Compound  Space group  System  Theory  Remark  Result
Mg2Er on top of InP(110)  -  -  ML-r2SCAN meta-GGA  -  interfacial energy -1.40 J m-2
amorphous SiO2/HfO2 with an oxide layer of 50% Al and 50% Yb, at 3.6×10¹⁴ cations/cm²  -  -  ML-r2SCAN meta-GGA  a learned potential made the glass; this method failed a lab check; the HfO2 is largely crystalline  change in threshold voltage -0.084 V
PtYbBa2O6  Fm-3m  -  ML-r2SCAN meta-GGA  -  formation energy per atom -2.43 eV per atom
WYRaCsO6  F-43m  temperature: 300  ML-r2SCAN meta-GGA  -  κL (avg., isotopically pure, 300 K, r2SCAN-BTE) 4.4 W/(m·K)
ordered Ca0.5Ba0.5Ni3  P4/mmm  -  ML-r2SCAN meta-GGA  -  estimated E_gap 0.00 eV
Au(111) contact to monolayer GeS  -  -  ML-r2SCAN+rVV10  -  unrelaxed work of separation W_sep 0.82 J m-2
Pd(111) on Re-terminated rhenium diboride-structured ReB2(0001)  -  -  ML-r2SCAN+rVV10  this method failed a lab check  work of separation W_sep 5.00 J m-2
TaTi4S8(01-18) slab  R-3m  -  ML-r2SCAN meta-GGA  -  electron work function 4.68 eV
InRbTe2  Pna2_1  Rb_In + In_Rb antisite pair, charge: 0  ML-r2SCAN meta-GGA  -  close anti-site pair energy 2.14 eV
LaCa  P6_3/mmc  -  ML-r2SCAN meta-GGA  -  ħω_p 2.03 eV
La0.5Bi0.5ScO3/CaSnO3 heterostructure, pseudomorphic on CaHfO3(001)  -  -  an ML model of a dielectric-dependent hybrid + spin-orbit coupling  this method failed a lab check  ΔEc (CaSnO3 relative to La0.5Bi0.5ScO3) -0.57 eV
SnMnAc2O6(111) slab  C2/m  -  ML-r2SCAN+U  -  E_vac − E_VBM 4.41 eV
NaTa0.5Sb0.5O3/PbHf0.5Ti0.5O3 heterostructure, pseudomorphic on SrHf0.25Ti0.75O3(001)  -  -  an ML model of a dielectric-dependent hybrid + spin-orbit coupling  this method failed a lab check  ΔEv (NaTa0.5Sb0.5O3 relative to PbHf0.5Ti0.5O3) -1.55 eV
Ti9C2S4  P-3c1  -  ML-r2SCAN meta-GGA  -  shear modulus G 93 GPa
GaMgNa2F7  P-1  -  ML-r2SCAN meta-GGA  without LO-TO splitting  highest phonon wavenumber at q = 0 (without LO–TO splitting) 597 cm-1
crystalline HfVN2 on amorphous HfO2  -  -  ML-r2SCAN meta-GGA  a learned potential made the glass; this method failed a lab check  metal gate effective work function 3.52 eV